These calculated values have been blurred a little, so none is exact

Compound	Symmetry	Case	Theory	Remark	Result
monoclinic ZrO2	P21/c	vacancy on the O sublattice next to Ta at a site normally held by Zr	approximate HSE06	-	ε(+1/0) measured down from the conduction band edge 0.99 eV
c-BN	-	one C atom in place of a host B atom as a nearest neighbour of substitutional C on the B site	approximate HSE06	some electrons of C_B–C_B(-4) may be the host's own; C_B–C_B(-4) may not be converged	0/-4 transition level relative to the CBM (downward) 0.16 eV
2H-WS2	P63/mmc	first-neighbour pair formed by C on the S sublattice and Re on the W sublattice	approximate HSE06	at or just beyond a band edge in HSE06	ε(+1/0) measured down from the conduction band edge 1.58 eV
wurtzite GaN	P63mc	C on Ga's site next to interstitial H	approximate HSE06	-	distance of the +2/0 level below the conduction band 0.92 eV
zinc-blende ZnSe	F-43m	lithium atom occupying a zinc site next to nitrogen on the selenium site	approximate HSE06	-	transition level below conduction band (-1/-2) 1.31 eV
silicon	-	single Fe interstitial adjacent to B at a site normally held by Si	approximate HSE06	-	+1/0 transition level relative to the CBM (downward) 1.11 eV